Estimates, from a fitted model

compound | ML-estimated Young's modulus [GPa]
LaMn4Sb12 = 97
Mn0.8Zr0.2 [No. 229] = 171
Al1.01Co0.1485Ni0.3465Cu0.495 = 190
HfZrMoC3 = 430
Ta0.5V0.5C = 495
La1.5Nd0.5Ni1.93Mg = 56
Ca4MgNi = 33.0
Cu3GdO7Sr2 [No. 47] = 165
GaFeNi3As3Rh3 = 164
VGe2 = 252
Nb4.26Co8.74 = 294
GdNbTaTiMoC5 [Fm-3m] = 388
Dy0.85Ce0.15 = 53
Er1.92La0.08Pb2O7 = 187
Zr0.96Y0.04O1.926 = 228
SnCdTe3 = 33.6
CAlV [Im-3m] = 284